# Values estimated by a neural network for possibly hypothetical materials (not calculations)

ML-DFT-r2SCAN run on Tb-Ni-Zn compound Tb2Ni7Zn3 (P2/m) finished: reflectance at a wavelength of 550 nm = 60.8 %
ML-r2SCAN+rVV10 shifted to the HSE06 gap run on Ba2AgSb (barium silver antimonide) (P2_12_12) finished: static refractive index n(0) = 3.80